AlVO4 (No. 2), Mg_Al center, in the growth limit that most favours this defect / ML-r2SCAN with HSE06 band edges (remark: further charges may be stable) / ΔHf (EF = E_VBM + Eg/2): 0.71 eV
SrAgP (P-62m), Ag vacancy, in the growth that favours it most / ML-r2SCAN with HSE06 band edges (remark: further charges may be stable) / ΔHf (EF = E_VBM + Eg/2): 0.22 eV